{"formula": "RhGa on Si(110)", "xc": "ML-r2SCAN with HSE06 band edges", "remark": "this method failed a lab check", "electron barrier [eV]": 0.6}
{"formula": "Hf5Si3/c-BN(110) Schottky junction", "xc": "ML-r2SCAN with HSE06 band edges", "remark": "this method failed a lab check", "electron barrier [eV]": 3.0}
{"formula": "CoSn2 on ZnO(000-1)", "xc": "ML-r2SCAN with HSE06 band edges", "remark": "this method failed a lab check", "electron barrier [eV]": 0.4}
{"formula": "PtSn on CdSe(000-1)", "xc": "ML-r2SCAN with HSE06 band edges", "remark": "this method failed a lab check", "electron barrier [eV]": 0.1}
{"formula": "ScRh3/H-terminated diamond(110) Schottky junction", "xc": "ML-r2SCAN with HSE06 band edges", "remark": "this method failed a lab check", "electron barrier [eV]": 4.6}
{"formula": "NbIr/silicon(001) Schottky junction", "xc": "ML-r2SCAN with HSE06 band edges", "remark": "this method failed a lab check", "electron barrier [eV]": 0.5}
{"formula": "Hf4CuSi4 on AlGaN2(10-10)", "xc": "ML-r2SCAN with HSE06 band edges", "remark": "this method failed a lab check", "electron barrier [eV]": 1.4}
{"formula": "barium monogermanide/6H-SiC(000-1) Schottky junction", "xc": "ML-r2SCAN with HSE06 band edges", "remark": "this method failed a lab check", "electron barrier [eV]": 1.9}
{"formula": "Ru2Si on AlN(0001)", "xc": "ML-r2SCAN with HSE06 band edges", "remark": "this method failed a lab check", "electron barrier [eV]": 2.6}
{"formula": "Re2P on GaSb(110)", "xc": "ML-r2SCAN with HSE06 band edges", "remark": "this method failed a lab check", "electron barrier [eV]": 0.3}
{"formula": "ZrC on Si(001)", "xc": "ML-r2SCAN with HSE06 band edges", "remark": "this method failed a lab check", "electron barrier [eV]": 0.3}
{"formula": "rhodium dioxide/SiGe(110) Schottky junction", "xc": "ML-r2SCAN with HSE06 band edges", "remark": "this method failed a lab check", "electron barrier [eV]": 0.7}
{"formula": "Ru2B3/boron arsenide (001) Schottky junction", "xc": "ML-r2SCAN with HSE06 band edges", "remark": "this method failed a lab check", "electron barrier [eV]": 1.3}
{"formula": "Zr5Ge3 on GaN(10-10)", "xc": "ML-r2SCAN with HSE06 band edges", "remark": "this method failed a lab check", "electron barrier [eV]": 0.8}
{"formula": "NbSn2/SiGe(110) Schottky junction", "xc": "ML-r2SCAN with HSE06 band edges", "remark": "this method failed a lab check", "electron barrier [eV]": 0.7}
{"formula": "Hf2Au/β-Ga2O3(010) Schottky junction", "xc": "ML-r2SCAN with HSE06 band edges", "remark": "this method failed a lab check", "electron barrier [eV]": 0.1}